# Surrogate-model predictions for possibly hypothetical materials (not calculations)

Calculations on a-Sn$_{27}$S$_{27}$Se$_{24}$Te$_{22}$ with ML-r2SCAN with HSE06's shift (remark: a learned potential made the glass; this method failed a lab check) yield an estimated optical band gap (Tauc) of 0.81 eV. Calculations on CuNaSe$_2$ [I-42d] with ML-DFT-HSE06 yield an estimated energy gap of 0.00 eV. With ML-DFT-r2SCAN, we obtain for SiO$_2$/HfO$_2$ (amorphous, oxide dipole layer with Ga/P = 75/25) (remark: a learned potential made the glass; this method failed a lab check; the HfO2 is largely crystalline) a threshold voltage shift ΔV$_{th}$ of -0.002 V. With ML-DFT-r2SCAN, we obtain for the (113) surface of ThCo4Ga [Cccm] a work function of 3.91 eV. With ML-DFT-r2SCAN, we obtain for Cu$_4$Mn$_3$Ru [P4/mmm] a free-carrier plasma frequency of 3.64 eV. Calculations on Cd$_2$Zn(VO$_4$)$_2$ (001) [P-1] with ML-DFT-r2SCAN yield an E$_{vac}$ − E$_{VBM}$ of 7.24 eV. With ML-DFT-PBEsol, we obtain for Ti10Si5C4N6 [Immm] a formation enthalpy of -1.23 eV/atom. Calculations on a-Zr$_{0.76}$Ti$_{0.24}$O$_2$ with ML-r2SCAN with HSE06's shift (remark: a learned potential made the glass; this method failed a lab check) yield an estimated optical band gap (Tauc) of 4.40 eV.